Machine-learning estimates, not calculations

With ML-estimated r2SCAN+rVV10, we obtain for hexagonal LiPd(101̄1) deposited on tetragonal NbP(103) an interfacial work of separation of 2.43 J/m2. Calculations on Fe(110) on W2C(101) (ζ-Fe2N structure) with ML-estimated r2SCAN+rVV10 (remark: this method has passed no lab check, and failed one on pairs that react) yield an interfacial work of separation of 4.69 J/m2. With ML-estimated r2SCAN+rVV10, we obtain for rutile CoF₂(100) deposited on orthorhombic BeSiN₂(010) an interfacial work of separation of 1.75 J/m2. Calculations on orthorhombic GeSe(100) deposited on orthorhombic BaCl₂(001) with ML-estimated r2SCAN+rVV10 yield an interfacial work of separation of 0.31 J/m2. With ML-estimated r2SCAN+rVV10, we obtain for rhombohedral NiS(112̄0) deposited on orthorhombic NbB(001) an interfacial work of separation of 2.94 J/m2. With ML-estimated r2SCAN+rVV10, we obtain for half-Heusler YNiSb(100) deposited on trigonal PtS₂(0001) an interfacial work of separation of 1.27 J/m2. Calculations on cubic ZrO₂(110) deposited on cubic RbCl(100) with ML-estimated r2SCAN+rVV10 yield an interfacial work of separation of 0.42 J/m2. Calculations on Pm-3m Cu3Au(100) on Ima2 Ba2In2O5(100) with ML-estimated r2SCAN+rVV10 (remark: this method failed a lab check: work of separation) yield an interfacial work of separation of 2 J/m2.